Estimated by a model fitted to DFT

formula	space group	case	theory	remark	result
monoclinic ZrO2	-	complex of copper on the zirconium site and a hafnium atom occupying a zirconium site	ML-HSE06	shallow levels aren't counted	CBM-referenced depth of ε(+2/+1) 5 eV
zinc-blende AlAs	-	Ga_Al-Sb_Al pair	ML-predicted HSE06	shallow levels aren't counted	+1/0 transition level relative to the CBM (downward) 0.77 eV
HfZrO4	Pc	Ge-on-Hf substitution with the La-on-Zr substitution as its nearest neighbour, an ordered alloy	ML-estimated HSE06	shallow levels aren't counted	-1/-3 level below the conduction band minimum 1.13 eV
h-BN	-	Al on B's site next to Cl on N's site	ML-predicted HSE06	shallow levels aren't counted	distance of the 0/-1 level below the conduction band 0.97 eV
A-La2O3	-	Sr at a La site beside Sn substituting for La	ML-HSE06	shallow levels aren't counted	-2/-4 transition level relative to the CBM (downward) 0.33 eV
β-Si3N4	-	Al on Si's site next to Y on Si's site	surrogate HSE06	shallow levels aren't counted	E_C − ε(+1/0) 5.64 eV
sphalerite ZnSe	-	nearest-neighbor pair of substitutional Y on the Zn sublattice and In on the Zn site	ML-predicted HSE06	shallow levels aren't counted	charge transition level (+2/0) below the conduction band minimum 0.03 eV
diamond cubic Si	Fd-3m	substitutional Sb on the Si sublattice beside Pd on the Si site	ML-HSE06	shallow levels aren't counted	transition level below conduction band (+1/0) 0.62 eV
InGaZnO4	P2/m	oxygen at a zinc site paired with tin on the zinc site, an ordered alloy	surrogate HSE06	shallow levels aren't counted	charge transition level (+4/+3) below the conduction band minimum 2.59 eV
zinc-blende GaAs	F-43m	nearest-neighbour configuration of Cu on the Ga sublattice and Ba substituting for Ga	estimated HSE06	shallow levels aren't counted	E_C − ε(0/-1) 1.04 eV
monoclinic HfO2	-	arsenic on the hafnium site paired with a lithium interstitial	ML-predicted HSE06	shallow levels aren't counted	transition level below conduction band (0/-2) 1.28 eV
rock-salt MgO	-	Sn_Mg-Li_i pair	estimated HSE06	shallow levels aren't counted	0/-1 thermodynamic level below the CBM 0.32 eV
hafnon, HfSiO4	-	1NN complex of a vacant Si site with substitutional Cu on the Si site	surrogate HSE06	shallow levels aren't counted	distance of the +1/0 level below the conduction band 6.66 eV
SiGe, ordered as zinc blende (the real alloy is random)	-	first-neighbour pair formed by a single Pd atom replacing Si and the Sn_Ge substitutional defect	ML-predicted HSE06	shallow levels aren't counted	transition level below conduction band (0/-1) 0.54 eV
bixbyite In2O3	Ia-3	interstitial chromium beside titanium in place of one indium atom	ML-predicted HSE06	shallow levels aren't counted	transition level below conduction band (+3/+2) 0.71 eV
cubic ZnTe	-	Al on Zn's site next to Ga on Zn's site	surrogate HSE06	shallow levels aren't counted	transition level below conduction band (+2/0) 0.5 eV
wurtzite GaN	-	first-neighbour pair formed by N at an interstitial site and one Be atom in place of a host Ga atom	estimated HSE06	shallow levels aren't counted	CBM-referenced depth of ε(0/-1) 0.55 eV
4H-SiC	P63mc	F_C-Mg_Si pair	ML-predicted HSE06	shallow levels aren't counted	0/-1 thermodynamic level below the CBM 1.26 eV
bulk 2H-MoS2	-	P on the S sublattice directly beside the Be-on-Mo substitution	ML-predicted HSE06	shallow levels aren't counted	E_C − ε(-1/-2) 0.4 eV
corundum (Al2O3)	-	Li on the Al sublattice in the first coordination shell of the Be-on-Al substitution	ML-estimated HSE06	shallow levels aren't counted	transition level below conduction band (+2/+1) 7.75 eV
α-quartz SiO2	-	O at an interstitial site in the first coordination shell of the N-on-O substitution	ML-HSE06	shallow levels aren't counted	energy of the +1/0 transition below the conduction band bottom 5.95 eV
cubic Y2O3	-	In on the Y site next to S substituting for O	ML-predicted HSE06	shallow levels aren't counted	depth of the +2/0 level below the CBM 3.95 eV
quartz-type GeO2	-	complex of an Al_Ge substitution and substitutional In on the Ge sublattice	ML-estimated HSE06	shallow levels aren't counted	transition level below conduction band (+1/0) 4.66 eV
cuprite Cu2O	-	one P atom in place of a host Cu atom as a nearest neighbour of the Li_Cu substitutional defect	ML-HSE06	shallow levels aren't counted	E_C − ε(+1/0) 0.87 eV
zinc-blende GaSb	F-43m	one Re atom in place of a host Ga atom directly beside Cl on the Sb sublattice	ML-estimated HSE06	shallow levels aren't counted	energy of the +1/0 transition below the conduction band bottom 0.36 eV
B4 ZnO	-	Sn atom occupying a Zn site beside substitutional Re on the Zn sublattice	ML-estimated HSE06	shallow levels aren't counted	charge transition level (+3/+2) below the conduction band minimum 0.85 eV
anatase TiO2	-	N_O-F_i pair	estimated HSE06	shallow levels aren't counted	ε(+5/+4) measured down from the conduction band edge 2.73 eV
rutile SnO2	-	Mg on Sn's site next to Nb on Sn's site	ML-predicted HSE06	shallow levels aren't counted	charge transition level (+1/0) below the conduction band minimum 2.33 eV
zinc-blende GaP	-	Ca_Ga-F_P complex	ML-predicted HSE06	shallow levels aren't counted	charge transition level (0/-1) below the conduction band minimum 0.78 eV
zinc-blende BAs	-	single Cl atom replacing As with a single As vacancy as its nearest neighbour	ML-estimated HSE06	shallow levels aren't counted	charge transition level (0/-1) below the conduction band minimum 0.23 eV
β-Ga2O3	-	nearest-neighbour pair of an extra Ga atom between lattice sites and a single Mn interstitial	estimated HSE06	shallow levels aren't counted	transition level below conduction band (+5/+4) 2.28 eV
orthorhombic Si2N2O	-	complex of a N_O substitution and a Te_O substitution	surrogate HSE06	shallow levels aren't counted	0/-1 transition level relative to the CBM (downward) 4.24 eV